Surrogate-model predictions

{"formula": "TbZn(110) [Pm-3m]/zinc orthostannate (010) [Imma] [spinel (110)] interface", "xc": "surrogate r2SCAN+rVV10", "remark": "this method failed a lab check: work of separation", "work of separation per unit area [J m-2]": 3.96}
{"formula": "lanthanum fluorosulfide (001) [P4/nmm]/calcium zirconate (010) [Pnma] interface", "xc": "surrogate r2SCAN+rVV10", "work of separation per unit area [J m-2]": 1.18}
{"formula": "Ni(001) on MoN(0001) (δ-MoN structure)", "xc": "surrogate r2SCAN+rVV10", "remark": "this method has passed no lab check, and failed one on pairs that react", "interface separation energy [J m-2]": 3.9}
{"formula": "Cr3C(010) [Pnma]/scandium vanadate (101) [I41/amd] interface", "xc": "surrogate r2SCAN+rVV10", "remark": "this method failed a lab check: work of separation", "work of separation per unit area [J m-2]": 2.34}
{"formula": "tin dioxide (100) [P42/mnm]/aluminum nitride (11-20) [P63mc] interface", "xc": "surrogate r2SCAN+rVV10", "work of separation per unit area [J m-2]": 1.5}
{"formula": "Ta2Ni(110) [I4/mcm]/ruthenium(0001) [P63/mmc] interface", "xc": "surrogate r2SCAN+rVV10", "work of separation per unit area [J m-2]": 5.73}
{"formula": "tantalum digermanide (0001) [P6222]/zinc hexafluorostannate (01-12) [R-3] interface", "xc": "surrogate r2SCAN+rVV10", "remark": "this method failed a lab check: work of separation", "work of separation per unit area [J m-2]": 1.02}
{"formula": "V3Sb(110) [Pm-3n]/cesium germanium iodide (11-20) [R3m] interface", "xc": "surrogate r2SCAN+rVV10", "remark": "this method failed a lab check: work of separation", "work of separation per unit area [J m-2]": 2.25}
{"formula": "Pnma ZrPtGe(001) on P4/nmm LaSF(001)", "xc": "surrogate r2SCAN+rVV10", "remark": "this method failed a lab check: work of separation", "work of separation per unit area [J m-2]": 1.31}
{"formula": "F-43m BeSe(110) on Ima2 Ca2Ga2O5(010)", "xc": "surrogate r2SCAN+rVV10", "work of separation per unit area [J m-2]": 1.79}
{"formula": "Fm-3m Cu(100) on P63/mmc SrIn2P2(0001)", "xc": "surrogate r2SCAN+rVV10", "remark": "this method failed a lab check: work of separation", "work of separation per unit area [J m-2]": 2.23}
{"formula": "HfIr3(110) [Pm-3m]/zinc selenide (110) [F-43m] interface", "xc": "surrogate r2SCAN+rVV10", "remark": "this method failed a lab check: work of separation", "work of separation per unit area [J m-2]": 2.52}